Output of a DFT surrogate.

According to ML-r²SCAN, the (100) facet of MgSnSb2O8 (Immm) has a VBM depth below vacuum of 7.83 eV.
According to ML-r²SCAN, the (210) facet of Zn4GeTe4 (P2221) has a VBM depth below vacuum of 5.06 eV.
At the ML-r²SCAN+rVV10 level, the (010) facet of Rb3NbSe4 (Pnma) shows a VBM depth below vacuum of 4.18 eV.
At the ML-r²SCAN+rVV10 level, the (0001) surface of YHgAsSe (P-3) shows a VBM depth below vacuum of 5.84 eV.